Machine-learning estimates, not calculations

β-Si3N4 (P63/m), Ge in place of one Si atom paired with S replacing a N atom by ML-HSE06 (remark: shallow levels aren't counted) → thermodynamic charge transition level (+1/-1) from the valence band 3.58 eV
α-Al2O3, lanthanum in place of one aluminum atom next to a chromium atom at an interstitial site by estimated HSE06 (remark: shallow levels aren't counted) → transition level above valence band (0/-1) 7.32 eV
zinc-blende InP, As in place of one In atom paired with Hf in place of one In atom by ML-predicted HSE06 → E_B (neutral) 0.23 eV
2H-WS2 (P63/mmc), complex of Zr substituting for W and interstitial Fe by ML-predicted HSE06 → binding energy evaluated at the valence band's top 1.36 eV
hexagonal La2O3 (P-3m1), lanthanum vacancy paired with a carbon atom at an interstitial site by ML-predicted HSE06 → energy lowering upon pairing, v_La(-3) + C_i(+4) → v_La–C_i(+1) 4.31 eV
Sc2O3 (Ia-3), interstitial Sb atom in the +1 charge state, bixbyite by ML-estimated r2SCAN → rate-limiting migration barrier 1.39 eV
h-BN (P63/mmc), N_B-V_N pair by ML-estimated HSE06 → pair binding energy (N_B(+1) + v_N(+1) → N_B–v_N(+2)) 0.36 eV
monoclinic ZrO2 (P21/c), Si substituting for Zr next to a W_Zr substitution by ML-predicted HSE06 → binding energy (positive if they attract) (between neutral defects) 0.13 eV